Approximate values: calculated results with some random noise added.

According to approximate DFT-HSE06, the association energy (neutral pair from neutral constituents, positive = bound) for the Sn_In-F_O associate in c-In2O3 equals about -0.7 eV.
Method: approximate DFT-HSE06; property: association energy (neutral pair from neutral constituents, positive = bound); structure: the F_O-C_O associate in HfO2 (Pca21); value: 2.89 eV.
Our approximate DFT-HSE06 estimate of the association energy (neutral pair from neutral constituents, positive = bound) for the V_O-S_O associate in zincite (ZnO) is about 0.38 eV.
Density functional theory with approximate DFT-HSE06 puts the association energy (neutral pair from neutral constituents, positive = bound) for the H_i-Al_Hf associate in baddeleyite-type HfO2 at about 5.06 eV.
